# Machine-learning estimates for possibly hypothetical materials (not calculations)

KGaSiO4 (Pna21), Ga_Si by ML-HSE06 (remark: further charges may be stable) => transition level ε(0/-1) measured from the VBM 1.5 eV